Estimates, from a fitted model

For each compound: ML-estimated band gap [electron volts]; ML-estimated thermal conductivity [W/(m K)]
Cd0.375Hg7.125As4Cl6, 1.84 0.50
Cs1 Se4 Si1 Tb1, 2.68 0.79
Ba0.28Sr1.72ZnWO6, 3.64 2.3
CsIn0.41W1.59O6, 3.68 1.4
Cu5Sn2Se4.2Te2.8, 0.53 1.9
Cs2Pb3Cl10, 3.87 0.46
Ir1 S3 Sb1, 1.23 4.1
K2NaLaBr0.05Cl5.95 (space group Fm-3m), 6.39 0.9
O6 Sn1 V2, 1.09 5.7
Rh0.05Pd0.95Se2, 0.63 8
Ba3 Cu2 Fe2 O5 S2, 1.07 2.8
PS4Sn, 2.34 1.4
Ba0.17Sr0.83MnO3, 2.36 2.7
H7WC3BrCl6O2, 2.39 1.4
Rb0.78K0.22AgO, 2.12 1.1
LaYb0.97In0.03O3, 4.05 3.0
Mn0.5V2Cu0.5O6, 1.47 2.9
Ba3Gd1.96Lu0.04P4S16, 3.45 0.9
Ag1 Ce2 Cs1 S4, 1.96 0.9
BeSiP2, 2.02 65
Au1 Si2, 0.85 16
K1 O5 Ti1 V1, 2.42 2.4
Bi7 Cu2 H1 O13, 1.76 1.4
Si1 Te4 Zr1, 0.76 1.2